# Machine-learning estimates for known or invented materials (not calculations)

[ML-HSE06 + SOC] InAs/CdSe, strained to InAs (001) (remark: this method failed a lab check): electron barrier from the first layer into the second = 0.29 eV
[ML-r²SCAN+rVV10] magnesium germanium nitride (space group I-42d, No. 122): formation energy = -0.75 eV per atom
[ML-DFT-r2SCAN] La3ScAu2 (space group Ibam), Au and Sc on each other's sites, charge: 0: energy to exchange two nearby atoms = 1.06 eV
[ML-DFT-r2SCAN] La0.84Hf0.1Nb0.06O1.17N0.29 glass (remark: a learned potential made the glass): static dielectric constant = 26.9
[ML-r²SCAN+rVV10] Ca2Sr2Sb2O (space group C2/c, No. 15): electron effective mass = 0.29 electron masses
[ML-r²SCAN with HSE06 band edges] La2LuAlSi2O10 (space group P-1), La on Si's site (remark: further charges may be stable): transition level above valence band (+1/0) = 0.99 eV
[ML-DFT-r2SCAN] Au2ScMg (space group P4/mmm, No. 123): plasma frequency = 6.41 eV
[ML-r²SCAN+rVV10] Si6Al (space group R-3m): shear modulus = 58 GPa
[ML-r²SCAN+rVV10] KIBr4 (space group R-3m, No. 166): electron effective mass = 0.68 electron masses
[ML-r²SCAN+rVV10 with HSE06 band edges] Cu(111) on BaO(001) (rock salt structure): electron barrier = 1.69 eV
[ML-r²SCAN+rVV10 with HSE06 band edges] fluorite-type NiSi2 (110)/orthorhombic InS (100) (remark: this method failed a lab check): electron barrier = -0.04 eV
[ML-r²SCAN+rVV10] cubic AlP (100)/antiperovskite K3OI (100) junction (remark: this method failed a lab check): work of separation = 1.90 J/m²